## a-(Ta2O5)0.76(P2O5)0.24
ML-r2SCAN with HSE06's shift results
remark: a learned potential made the glass; this method failed a lab check
predicted Eg (Tauc): 4.7 eV

## a-Ge19Te44S37 (at.%)
ML-r2SCAN with HSE06's shift results
remark: a learned potential made the glass; this method failed a lab check
predicted Eg (Tauc): 0.9 eV

## a-Nb43B23Se34 (at.%)
ML-r2SCAN with HSE06's shift results
remark: a learned potential made the glass; this method failed a lab check
predicted Eg (Tauc): 2.4 eV

## a-(Al2O3)0.504(SiO2)0.331(TiO2)0.165
ML-r2SCAN with HSE06's shift results
remark: a learned potential made the glass; this method failed a lab check
predicted Eg (Tauc): 4.4 eV

## a-In17La15Te45Se23 (at.%)
ML-r2SCAN with HSE06's shift results
remark: a learned potential made the glass; this method failed a lab check
predicted Eg (Tauc): 1.2 eV

## a-(La2O3)0.561(Al2O3)0.308(CaO)0.131
ML-r2SCAN with HSE06's shift results
remark: a learned potential made the glass; this method failed a lab check
predicted Eg (Tauc): 5.3 eV

## a-(SiO2)0.701(Y2O3)0.149(Al2O3)0.149
ML-r2SCAN with HSE06's shift results
remark: a learned potential made the glass; this method failed a lab check
predicted Eg (Tauc): 6.5 eV

## a-(SiO2)0.97(MgO)0.03
ML-r2SCAN with HSE06's shift results
remark: a learned potential made the glass; this method failed a lab check
predicted Eg (Tauc): 7.7 eV